non-crystalline Ge–As–S (35 at.% Ge, 5 at.% As and 60 at.% S)
functional: ML-r2SCAN+rVV10
remark: a learned potential made the glass
ρ: 3.08 g/cm3

amorphous Ta43Hf36Ni21 oxide
functional: ML-r2SCAN+rVV10
remark: a learned potential made the glass
ρ: 8.23 g/cm3

non-crystalline AlZrLaHfOx (Al:Zr:La:Hf = 64:16:11:9)
functional: ML-r2SCAN+rVV10
remark: a learned potential made the glass
ρ: 4.72 g/cm3

amorphous Si76B14Al5Ca5 oxide
functional: ML-r2SCAN+rVV10
remark: a learned potential made the glass
ρ: 2.24 g/cm3

non-crystalline V–Te–Se (10 at.% V, 67 at.% Te and 23 at.% Se)
functional: ML-r2SCAN+rVV10
remark: a learned potential made the glass
ρ: 5.35 g/cm3

non-crystalline SiGaGeOx (Si:Ga:Ge = 59:22:19)
functional: ML-r2SCAN+rVV10
remark: a learned potential made the glass
ρ: 2.93 g/cm3

non-crystalline HfGeTiAlOx (Hf:Ge:Ti:Al = 31:29:23:17)
functional: ML-r2SCAN+rVV10
remark: a learned potential made the glass
ρ: 5.72 g/cm3

non-crystalline hafnium tin oxide (Hf₀.₅₄Sn₀.₄₆O₂)
functional: ML-r2SCAN+rVV10
remark: a learned potential made the glass
ρ: 8.09 g/cm3

non-crystalline ZrAlScOx (Zr:Al:Sc = 43:32:25)
functional: ML-r2SCAN+rVV10
remark: a learned potential made the glass
ρ: 4.46 g/cm3

non-crystalline Ga–Sn–Te–S (15 at.% Ga, 10 at.% Sn, 7 at.% Te and 68 at.% S)
functional: ML-r2SCAN+rVV10
remark: a learned potential made the glass
ρ: 3.44 g/cm3

amorphous Si35Hf34Al31 oxynitride with 30% N
functional: ML-r2SCAN+rVV10
remark: a learned potential made the glass
ρ: 5.51 g/cm3

a-Hf–Co–B (54 at.% Hf, 24 at.% Co and 22 at.% B)
functional: ML-r²SCAN
remark: a learned potential made the glass
ρ: 12.37 g/cm3

non-crystalline ZrGaOx (Zr:Ga = 56:44)
functional: ML-r2SCAN+rVV10
remark: a learned potential made the glass
ρ: 5.34 g/cm3

non-crystalline BiTeAlWOx (Bi:Te:Al:W = 60:14:13:13)
functional: ML-r2SCAN+rVV10
remark: a learned potential made the glass
ρ: 7.35 g/cm3

non-crystalline tellurium tin zirconium oxide (Te₀.₃₆Sn₀.₃₂Zr₀.₃₂O₂)
functional: ML-r2SCAN+rVV10
remark: a learned potential made the glass
ρ: 5.62 g/cm3

a-Co–Si–B (72 at.% Co, 3 at.% Si and 25 at.% B)
functional: ML-r²SCAN
remark: a learned potential made the glass
ρ: 8.09 g/cm3